Calculated results with some random noise added

With approximate HSE, we obtain for a pair made of the Hf vacancy and a W-for-Hf substitution in monoclinic hafnium dioxide (remark: the host may rearrange around W_Hf–v_Hf(0); W_Hf–v_Hf can rearrange into a lower defect; the host may rearrange around v_Hf(0)) an association energy (neutral defects, energy cost of separating the pair) of 3.61 eV.
With approximate r²SCAN, we obtain for Mn interstitial migration in hexagonal lanthanum(III) oxide (+2 charge state, unpaired electrons: 5) (remark: The lowest form's or the saddle's largest moves, in the smaller cell and then in HSE06, add up to over 0.8 Å, so HSE06's value is less sure) a migration energy for two-dimensional diffusion in the (0 0 1) plane of 1 eV.